Estimates, from a fitted model

# ML-estimated fundamental band gap [electron volts]; ML-estimated incompressibility [GPa]
Mn<sub>2</sub>Si<sub>3</sub>Te<sub>6</sub>Se<sub>2</sub> is 1.18 29.0
Sn2Se3 (P-31c) is 0.73 33.8
Bi<sub>0.46</sub>Sb<sub>1.54</sub>Se<sub>2.8</sub>S<sub>0.2</sub> is 1.00 33.8
RbCd<sub>0.9</sub>Cu<sub>0.1</sub>BO<sub>3</sub> is 2.89 63
KHoTe<sub>2</sub> is 2.36 30.4
Ag<sub>0.4</sub>Cu<sub>3.6</sub>Sn<sub>7</sub>S<sub>16</sub> is 0.97 64
BaPrCo1.7Mg0.3O6 is 0.94 130
Rb<sub>2</sub>CdBr<sub>4</sub> is 4.14 13.7
BaCuSBr is 3.00 42.2
As<sub>10</sub>Ca is 0.96 39.4
CuPSe<sub>6</sub> is 1.77 21.4
Cu<sub>2</sub>Ga<sub>2</sub>Ge<sub>0.94</sub>Sn<sub>0.06</sub>S<sub>6</sub> is 2.21 61
GaSiAgTe<sub>3</sub>Se is 1.71 33.0
Tm3TcO8 (P213) is 1.97 145
Cu<sub>0.5</sub>Mg<sub>1.5</sub>VO<sub>7</sub>P is 2.70 84
ScNi0.4Cu0.6Sb (F-43m) is 0.26 90
Hf<sub>2</sub>HgS<sub>2</sub>N<sub>2</sub> is 1.80 128
Cs<sub>2</sub>SnCuBr<sub>6</sub> is 1.54 19.4
AgAlSi<sub>5</sub>Te<sub>12</sub> is 1.07 25.6
S<sub>0.2</sub>GeCu<sub>0.8</sub>O<sub>3</sub> is 2.90 59
MgSi<sub>2</sub>Ag<sub>4</sub>S<sub>7</sub> is 2.81 58
MnSnH4BrN3 is 2.50 33.3
NdVBr0.6O3.4 is 2.49 87
SrGa<sub>2</sub>SO<sub>3</sub> is 4.14 76